crystal	space group	system	functional	remark	result
a-Te0.54S0.37Ge0.09	-	-	ML-r²SCAN	a learned potential made the glass	static relative permittivity 21.6
GeS	R3m, no. 160	-	ML-r2SCAN+rVV10	-	effective mass of holes 0.318 mₑ
AlAgY(110)	Imm2, no. 44	-	ML-r²SCAN	-	work function φ 3.49 eV
P63/mmc WSe2(0001) on Pnma Ca2SiO4(110)	-	-	ML-r2SCAN+rVV10 with HSE06 band edges	-	VBM of WSe2 relative to Ca2SiO4 1.45 eV
KPt2Sc	P21	(100) surface	ML-r²SCAN	-	surface energy per unit area 0.37 J/m2
amorphous aluminum silicon oxynitride (Al0.67Si0.33O1.473N0.128)	-	-	ML-r2SCAN with HSE06's shift	a learned potential made the glass; this method failed a lab check	estimated Tauc band gap 5.73 eV
ordered AgTe2Br0.6Cl0.4(001)	Cmcm, no. 63	-	ML-r2SCAN+rVV10	-	surface energy per unit area 0.22 J/m2
ZnTe(001) covered by YSb	-	-	ML-r²SCAN	-	interface energy E_int -0.08 J/m2
La solute in Co at 550 K	-	-	ML-r²SCAN	-	segregation free energy at grain boundaries (ΔF_seg) -1.98 eV
a-Sc0.52Si0.31La0.17O1.66	-	-	ML-r²SCAN	a learned potential made the glass	estimated bandgap energy with band tails included 4.30 eV
In0.5625Ga0.4375As0.875P0.125–Cd0.5Mg0.5Se0.625Te0.375 heterointerface on a (001) Zn0.25Cd0.75Se substrate	-	-	ML-HSE06+SOC	this method failed a lab check	VBM of In0.5625Ga0.4375As0.875P0.125 relative to Cd0.5Mg0.5Se0.625Te0.375 0.61 eV
CoGe2Ir2Pd	P-3m1	(11-20) surface	ML-RPBE	-	RPBE ΔE_ads(*O) 0.51 eV
β-Al0.25In0.25Ga1.5O3/β-Al0.5In0.5GaO3 on β-Al0.75Ga1.25O3(−201)	-	-	an ML model of a dielectric-dependent hybrid+SOC	this method failed a lab check	CBM of β-Al0.5In0.5GaO3 relative to β-Al0.25In0.25Ga1.5O3 -0.04 eV
Ru3Co4B3	P63mc, no. 186	-	ML-r²SCAN	-	shear modulus μ 100 GPa
Pt3PdRh4	C2/m, no. 12	-	ML-r²SCAN	-	ΔHf 0.01 eV atom⁻¹
Hg3Be6Te6Se2	P-1, no. 2	-	ML-r²SCAN	-	ΔHf -0.41 eV atom⁻¹
Fe4CoSi	P4/mmm	-	ML-r²SCAN	-	Drude plasma frequency 4.65 eV
K2ZrCl3F3	P-3	-	ML-r²SCAN	-	shear modulus μ 8.1 GPa
Ir	Fm-3m, no. 225	Al in dilute solid solution	ML-r²SCAN	-	impurity solution energy relative to its pure element -1.69 eV
SmMgAl	I4/mmm	-	ML-r²SCAN	-	electron-phonon resistivity at 300 K 40.4 μΩ-cm
CuZn(110) on a LiYF4(112) substrate	-	-	ML-r2SCAN+rVV10 with HSE06 band edges	-	Ec − EF at the interface 4.12 eV
Li5SiP4(110)	C2/m, no. 12	-	ML-r²SCAN	-	surface energy per unit area 0.46 J/m2
NaB4N4H	P21/c, no. 14	-	ML-r2SCAN+rVV10	-	κL (avg., isotopically pure, 300 K, r2SCAN-BTE) 9.3 W/mK
AlSc3N	Pm-3m, no. 221	-	ML-r2SCAN+rVV10	-	bulk modulus K 118 GPa
Mo3Bi2O12(110)	Pba2, no. 32	-	ML-r²SCAN	-	valence band maximum below the vacuum level 7.68 eV
Bi solute in Co at 800 K	-	-	ML-r²SCAN	-	segregation free energy at grain boundaries (ΔF_seg) -1.05 eV
TixSi1−xO2 (x = 0.6) on top of SiGe3	-	-	ML-r2SCAN with hybrid band edges	a learned potential made the glass; this method failed a lab check	conduction band offset (CBO, Ti0.6Si0.4O2 relative to SiGe3) 1.40 eV
AgY4O7(001)	Immm, no. 71	-	ML-r²SCAN	-	work function φ 5.41 eV
Ta13InZn7(21-31)	R3, no. 146	-	an ML model of the study of adsorption in HSE06+D4 (starting from r2SCAN's structures)	-	HSE06+D4 adsorption energy of fluorine -2.49 eV
C5H7NO	P21/c, no. 14	at 300 K	ML-r²SCAN	-	lattice thermal conductivity without isotope scattering 1.92 W/mK
MgGe3(103)	P4/mmm, no. 123	-	ML-r²SCAN	-	surface energy per unit area 0.49 J/m2
a-Te0.65W0.18As0.17	-	-	ML-r2SCAN+rVV10	a learned potential made the glass	volumetric mass density 6.21 g/cm³